# Learned estimates of DFT results for possibly hypothetical materials (not simulated directly)

compound & space group & case & method & remark & result \\
\hline
(20-25)-oriented NpB$_2$C surface & R-3m, #166 & - & ML-RPBE & - & COOH adsorption energy (RPBE) -1.4 eV \\
Sn$_2$AgCaTe$_4$ & P2/m, #10 & - & ML-HSE06 & - & predicted energy band gap 0.0 eV \\
amorphous La$_{0.8}$Zr$_{0.2}$O$_{1.6}$ deposited on 1L-MoTe$_2$ & - & - & ML-r²SCAN with hybrid band edges & a learned potential made the glass; this method failed a lab check & conduction band offset ΔE$_c$ (positive if lower in MoTe$_2$) 3.1 eV \\
Sb (01-12)/1L-MoTe$_2$ & - & - & ML-r²SCAN+rVV10 with HSE06 band edges & this method failed a lab check & Schottky barrier Φ$_n$ 0.5 eV \\
LaSi on Ge(001) & - & - & ML-r²SCAN with HSE06 band edges & this method failed a lab check & Schottky barrier Φ$_n$ 0.3 eV \\
K$_{10}$Cs$_4$I$_3$O$_4$F$_3$ & P-1, #2 & - & ML-r²SCAN+rVV10 & - & m$_h$ 6 mₑ \\
a-Si$_{0.44}$Y$_{0.35}$Sc$_{0.21}$O$_{1.188}$N$_{0.355}$ & - & - & an ML model of a learned potential & - & density ρ 3.9 g/cm³ \\
P-3m1 Tm2O2S(01-11) on Pm-3m BaZrO3(100) & - & - & ML-r²SCAN+rVV10 with HSE06 band edges & 4f levels left out & valence band offset ΔE$_v$ (positive if lower in BaZrO$_3$) 1.3 eV \\
a-Zr$_{0.63}$Al$_{0.27}$Hf$_{0.1}$O$_{0.728}$N$_{0.758}$ & - & - & ML-r²SCAN+rVV10 & a learned potential made the glass & formation energy relative to the pure elements -2.5 eV/atom \\
a-In$_8$Ge$_{14}$Se$_{78}$ (at.%) & - & - & ML-r²SCAN+rVV10 & a learned potential made the glass & density ρ 4.5 g/cm³ \\
La$_{0.5}$Y$_{0.5}$Al$_{0.25}$In$_{0.75}$O$_3$–KTaO$_3$ heterointerface (substrate: PbHf$_{0.25}$Sn$_{0.75}$O$_3$(001)) & - & - & an ML model of a dielectric-dependent hybrid + SOC & this method failed a lab check & conduction band offset ΔE$_c$ (positive if lower in La$_{0.5}$Y$_{0.5}$Al$_{0.25}$In$_{0.75}$O$_3$) -1.5 eV \\
a-Ag$_9$Ge$_6$Te$_{85}$ (at.%) & - & - & ML-r²SCAN+rVV10 & a learned potential made the glass & density ρ 6.1 g/cm³ \\
crystalline Ni$_3$Ir/amorphous ZrO$_2$ gate stack & - & - & ML-r²SCAN & a learned potential made the glass & unrelaxed W$_{sep}$ 1.6 J/m^2 \\
(21-30)-oriented AlN surface & P6$_3$mc, #186 & from the bulk band edges & ML-HSE06 & - & ionization potential 6.7 eV \\
Ir$_3$Ge$_7$ (110) on a RbLaO$_2$ (10-14) substrate & - & - & ML-r²SCAN+rVV10 with HSE06 band edges & this method failed a lab check & Schottky barrier Φ$_n$ 2.1 eV \\
ordered RhIn$_{1.5}$Ga$_{0.5}$ & P-4m2, #115 & - & ML-GGA-PBEsol & - & formation energy from the elements -0.4 eV/atom \\
(101)-oriented Sc$_2$B$_3$N$_5$ surface & P2$_1$, #4 & from the bulk band edges & ML-HSE06 & - & ionization potential 5.6 eV \\
Pd$_{20}$Zr$_6$P$_{13}$ & P-6, #174 & - & ML-r²SCAN, quasi-harmonic to first order & - & mean linear thermal expansion coefficient at 300 K from r2SCAN 12 ppm/°C \\
Co3Cd3In4 & R-3m & - & ML-HSE06 & - & predicted energy band gap 0.0 eV \\
PdSn4 & Ccce & (010) surface & ML-r²SCAN & - & surface energy per unit area 0.5 J/m^2 \\
Y3Co2Si7 & Cmmm & neutral Y vacancy, Y-rich & ML-r²SCAN & - & energy of formation 4.1 eV \\
K$_3$OI (100)/Sb$_2$TeSe$_2$ (0001) heterojunction & - & - & ML-r²SCAN+rVV10 with HSE06 band edges & - & valence band offset ΔE$_v$ (positive if lower in Sb$_2$TeSe$_2$) -0.2 eV \\
CaZr(BO3)2 & R-3 & temperature: 300 & ML-r²SCAN & - & isotope-pure κ$_{ph}$ at T = 300 K, averaged over directions (BTE, r2SCAN) 7 W/(m·K) \\
In0.75Al0.25As/MgS on GaAs(001) & - & - & ML-HSE06 + SOC & this method failed a lab check & conduction band offset ΔE$_c$ (positive if lower in In$_{0.75}$Al$_{0.25}$As) 0.8 eV \\